Values estimated by a neural network (not first-principles results):

formula  symmetry  case  theory  remark  result
Au solute in Cu at 650 K  -  -  ML-r²SCAN  -  grain-boundary segregation free energy ΔG_seg -0.3 eV
Na₂PtO₂(001)/SrTiO₃(110) stack  -  -  ML-r2SCAN+rVV10 with HSE06 band edges  -  valence band discontinuity ΔEv (positive if higher in Na₂PtO₂) 2.2 eV
Ba3GeO  Pnma  Ba migration by the vacancy mechanism, charge: 2, path: the easiest  ML-r2SCAN+rVV10 on a learned potential's paths  -  diffusion barrier 0.5 eV
CaB₂RhO₆  P2₁/c  -  ML-HSE06  -  ion-clamped dielectric constant 5.0
V₄Y₂N  Fd-3m  neutral Va_N center, in the nitrogen-rich limit  ML-r²SCAN  -  defect formation enthalpy ΔHf 4.3 eV
a-Sb₃₄Se₃₆S₁₁Te₁₉  -  -  ML-r2SCAN with HSE06's shift  a learned potential made the glass; this method failed a lab check  estimated Tauc optical gap 1.1 eV
Bi₃YS₆  R-3  temp. 300 K  ML-r2SCAN+rVV10  -  lattice thermal conductivity κ_pure of isotopically pure material 1.3 W m-1 K-1
ZrBe₂Zn₄SO₇  P1  -  ML-r²SCAN  -  estimated bandgap 3.0 eV
crystalline Ti₃V/amorphous Al₂O₃  -  -  ML-r²SCAN  a learned potential made the glass; this method failed a lab check  effective work function 3.7 eV
NbCrB₄  P6/mmm  -  ML-r²SCAN  -  bulk resistivity at room temperature 18 micro-ohm cm
ordered ZnSe₀.₅S₀.₅  R3m  -  ML-HSE06, on the structure from r2SCAN+rVV10  -  optical dielectric constant ε∞ calculated with HSE06 5.7
CaGa2Si2O8  P-1  -  ML-r2SCAN+rVV10  -  effective mass of electrons 0.5 m0
monolayer GaS on NbC(100)  -  -  ML-r2SCAN+rVV10  -  work of adhesion W_adh for rigid separation 0.6 J/m2
amorphous 29In₂O₃–31SnO₂–23.2ZnO–16.8SiO₂ (mol%)  -  -  ML-r2SCAN+rVV10  a learned potential made the glass  E-modulus 105 GPa
Ir/CdZnTe₂(110) Schottky junction  -  -  ML-r²SCAN  -  interfacial energy γ 1.5 J/m2
Fm-3m Na2O(111) on F-43m AgI(110)  -  -  ML-r2SCAN+rVV10  this method failed a lab check  work of separation 0.3 J/m2
Al₂InCoO₆  Cm  -  ML-HSE06  -  formation energy from the elements -2.3 eV per atom
BaGeO3  Pnma  (120) surface  an ML model of the study of adsorption in HSE06 (starting from r2SCAN's structures)  -  HSE06 adsorption energy of OH 1.8 eV
Cs₂TiCl₄  Pbam  -  ML-r2SCAN+U and HSE06  -  ion-clamped dielectric constant 2.8
TiSb₂/ZnO(000-1) Schottky junction  -  -  ML-r²SCAN  -  interfacial energy γ -1.8 J/m2
Fe₂Ti₃Nb(VO₄)₆  P1  -  ML-r2SCAN+U  -  bulk modulus 144 GPa
Ba₄ScNb₂SnPd₂  C2  -  ML-r²SCAN  -  ħω_p 1.8 eV
HfTa₂Si₂N  Cmmm  (110) surface  ML-r²SCAN  -  work function Φ 4.2 eV
Ca₂P₂O₇  C2/m  -  ML-r²SCAN  -  effective mass of electrons 0.5 m0